Predictions of a model fitted to DFT.

At the ML-r2SCAN with hybrid band edges level, amorphous Y0.6Si0.4O1.7 on Ga2AsP (remark: a learned potential made the glass; this method failed a lab check) shows a barrier height for electrons going from Ga2AsP to Y0.6Si0.4O1.7 of 2.2 eV.